SrAgTe2Br7 (space group C2/m) by ML-r2SCAN+rVV10 → predicted band-gap energy 1.05 eV
La2Pt9In (space group Cmmm) by ML-r²SCAN → plasma frequency ωp 3.70 eV
Ti3Ta/a-ZrO2 stack by ML-r²SCAN (remark: a learned potential made the glass) → rigid work of separation 4.53 J m-2
DyAsSe4 (space group P-1), (0 0 1) face by ML-r²SCAN (remark: 4f levels left out) → E_vac − E_VBM 6.21 eV
junction between In0.25Al0.1875Ga0.5625As and ZnS0.25Se0.75, coherently strained to (110)-oriented Ge by ML-HSE06 with spin–orbit coupling (remark: this method failed a lab check) → conduction band discontinuity ΔEc (positive if higher in ZnS0.25Se0.75) -0.01 eV
Cu3CoO (space group Cmcm), (0 0 1) face by ML-r²SCAN → WF 4.92 eV
Au2As2O3Te (space group C2) by ML-r²SCAN → predicted band-gap energy 1.26 eV
SiB2CS2 (space group P3m1) by ML-r²SCAN → G 45.5 GPa
SnSe2 (space group I-42d), N atom occupying a Se lattice site (N_Se) by ML-r2SCAN+rVV10 with HSE06 band edges (remark: further charges may be stable) → transition level ε(0/1−) measured from the VBM 0.73 eV
BaHfAg2PoF12 (space group P-1) by ML-r²SCAN → electron effective mass 2.03 m_e
kesterite-type Ag2ZnGeSe4, (1 1 0) face by an ML model of the study of adsorption in HSE06 (starting from r2SCAN+rVV10's structures) → oxygen adsorption energy calculated with the HSE06 hybrid functional 1.97 eV
MgZnBi2I2O12 (space group P312) by ML-r2SCANh → high-frequency dielectric constant 4.39
a-Hf0.84Al0.16O0.9N0.68 by ML-r2SCAN with HSE06's shift (remark: a learned potential made the glass; this method failed a lab check) → predicted Tauc optical gap 3.46 eV
Co2N (space group Pnnm), (1 2 1) face by ML-r²SCAN → WF 4.73 eV
Sr2Y6Pu5Sb2O22 (space group C2/m) by ML-r²SCAN → heat of formation -3.36 eV per atom
Ti2Co2SnTe (space group P-1) by ML-HSE06 → high-frequency dielectric constant 18.6